compound	symmetry	case	method	result
SrMnS3	P63cm	(11-20) surface	an ML model of the study of adsorption in HSE06+D4 (starting from r2SCAN's structures)	energy of adsorption of CO from the D4-corrected HSE06 hybrid functional -0.54 eV
Ga6AgCa(112) slab	P4/mmm	-	an ML model of the study of adsorption in HSE06+D4 (starting from r2SCAN+rVV10's structures)	ΔE_ads of O (HSE06-D4) -0.42 eV
TiSb2Si	P4/mmm	(001) surface	an ML model of the study of adsorption in HSE06 (starting from r2SCAN's structures)	CO adsorption energy (HSE06) -0.44 eV
NbCu2Te15Ga2(32-1) slab	C2/m	-	ML-RPBE	DFT (RPBE) adsorption energy for C* 4.18 eV
Pt2Zr5Sb2(100) slab	Cmce	-	ML-RPBE	ΔE_OH* (RPBE) -1.57 eV
Zn3In2Se6	P3m1	(21-30) surface	ML-BEEF-vdW, on RPBE's structures	adsorption energy ΔE_H calculated with the BEEF-vdW functional 0.43 eV
CaZnAu5	I-4m2	(110) surface	ML-RPBE	ΔE_CO* (RPBE) -0.34 eV
Ga5Ni5Ce2(112) slab	Pmmm	-	ML-RPBE	DFT (RPBE) adsorption energy for H* -0.56 eV
Si3Ge3Pd2Au2(001) slab	Cmme	-	ML-RPBE	DFT (RPBE) adsorption energy for N* 1.43 eV
ZrHf2Ge2(101) slab	P4/mbm	-	ML-DFT-r2SCAN	adsorption energy E_ads of H at the r2SCAN level -1.31 eV
IrMgO3(010) slab	Pnma	-	ML-DFT-r2SCAN	adsorption energy E_ads of H at the r2SCAN level -1.08 eV
AlYCe2Br3(210) slab	P4/mmm	-	an ML model of the study of adsorption in HSE06+D4 (starting from r2SCAN's structures)	ΔE_ads of F (HSE06-D4) -2.35 eV